Sr3Rh2As4 (C2/m)
functional: ML-DFT (r2SCAN)
Drude plasma energy ħΩ_p: 2.6 eV

monoclinic Ru$_8$HfSi$_7$ (P2$_1$/m, #11)
functional: ML-DFT (r2SCAN)
Drude plasma energy ħΩ_p: 2.5 eV

monoclinic AuW$_2$Ni$_3$Zn$_2$ (Cm, #8)
functional: ML-DFT (r2SCAN)
Drude plasma energy ħΩ_p: 3.6 eV

trigonal LaSr$_2$Se$_3$ (P$\bar{3}$m1, #164)
functional: ML-r2SCAN+rVV10
Drude plasma energy ħΩ_p: 2.7 eV